| Crystal | Theory | γ_int [J m⁻²] |
|---|---|---|
| AlSb (110) covered by Ti3Au | ML-r²SCAN | 0.60 |